Predictions of a model fitted to DFT for materials that may not exist (not simulated directly):

[ML-r2SCAN meta-GGA] ScTc8Pt6 (space group R-3): reflectivity at the dip = 62.0 %
[ML-r²SCAN+rVV10] monoclinic PPtSc4Se2 (space group P2/m): reflectivity at the dip = 25.6 %
[ML-r2SCAN meta-GGA] HfV4NiIr4Os (space group R-3m): reflectivity at the dip = 57.0 %
[ML-r2SCAN meta-GGA] trigonal Co7Er9Ge12NbPTi (space group P-3m1): reflectivity at the dip = 42.7 %
[ML-r2SCAN meta-GGA] tetragonal CCoTa2Te (space group P4/mmm): reflectivity at the dip = 43.2 %
[ML-r2SCAN meta-GGA] cubic DyMgCu4 intermetallic (space group F-43m): reflectivity at the dip = 47.1 %
[ML-r2SCAN meta-GGA] CaYAl2Co4 (space group Pmma): reflectivity at the dip = 48.4 %
[ML-r2SCAN meta-GGA] tetragonal Th4Zr3Zn6Au8 intermetallic (space group I4/mmm): reflectivity at the dip = 52.7 %
[ML-r2SCAN meta-GGA] trigonal Cu3NiRh26 intermetallic (space group P-31m): reflectivity at the dip = 74.1 %
[ML-r2SCAN meta-GGA] orthorhombic ScYRhPd intermetallic (space group Amm2): reflectivity at the dip = 45.3 %
[ML-r2SCAN meta-GGA] tetragonal SrAg2Zn4 intermetallic (space group I4/mmm): reflectivity at the dip = 55.9 %
[ML-r2SCAN meta-GGA] trigonal Al5Cu3Ni2Ru24Y (space group P-31c): reflectivity at the dip = 64.0 %
[ML-r2SCAN meta-GGA] tetragonal CaSbSi2 (space group I4/mmm): reflectivity at the dip = 52.1 %
[ML-r²SCAN+rVV10] tetragonal Ba2RhBiSn intermetallic (space group P4/mmm): reflectivity at the dip = 34.9 %
[ML-r2SCAN meta-GGA] Ca4Mg3Cr3Ag2O3 (space group P3m1): reflectivity at the dip = 37.4 %
[ML-r2SCAN meta-GGA] Mn6SeO2 (space group Pnnm): reflectivity at the dip = 36.8 %
[ML-r2SCAN meta-GGA] cubic Ni7Pd intermetallic (space group Fm-3m): reflectivity at the dip = 63.3 %
[ML-r2SCAN meta-GGA] tetragonal copper gallium antimonide (Cu2GaSb3) (space group P-4m2): reflectivity at the dip = 57.9 %
[ML-r2SCAN meta-GGA] tetragonal Y4PtIn3 intermetallic (space group P4/mmm): reflectivity at the dip = 50.0 %
[ML-r2SCAN meta-GGA] Ti3Mo3Ge2Si (space group P2/m): reflectivity at the dip = 49.8 %
[ML-r2SCAN meta-GGA] rhombohedral Hf3Rh4Li intermetallic (space group R-3m): reflectivity at the dip = 35.6 %
[ML-r2SCAN meta-GGA] cubic ZrNiCuBa intermetallic (space group F-43m): reflectivity at the dip = 40.8 %
[ML-r2SCAN meta-GGA] rhombohedral sodium hafnium niobium nitride (NaHf2Nb3N5) (space group R-3m): reflectivity at the dip = 41.7 %
[ML-r2SCAN meta-GGA] tetragonal Sr2Mn3CuGa4 intermetallic (space group P-4m2): reflectivity at the dip = 46.3 %
[ML-r2SCAN meta-GGA] trigonal Fe2MnPt2 intermetallic (space group P3m1): reflectivity at the dip = 52.3 %
[ML-r²SCAN+rVV10] monoclinic Ge3HfSb6Sc13Te7 (space group P2/m): reflectivity at the dip = 37.4 %
[ML-r2SCAN meta-GGA] tetragonal Ca3Ti5Ga3Mo intermetallic (space group P4/mmm): reflectivity at the dip = 46.6 %
[ML-r2SCAN meta-GGA] tetragonal LaZr8Ru4 intermetallic (space group I4/mmm): reflectivity at the dip = 52.5 %
[ML-r2SCAN meta-GGA] orthorhombic Cr3V intermetallic (space group Cmmm): reflectivity at the dip = 51.8 %
[ML-r2SCAN meta-GGA] Sr2La2TiSi6Sn (space group Fmmm): reflectivity at the dip = 42.7 %
[ML-r2SCAN meta-GGA] tetragonal BaPdGaAl2 intermetallic (space group I-4m2): reflectivity at the dip = 46.7 %
[ML-r2SCAN meta-GGA] PtAs2 (space group Pnnm): reflectivity at the dip = 48.8 %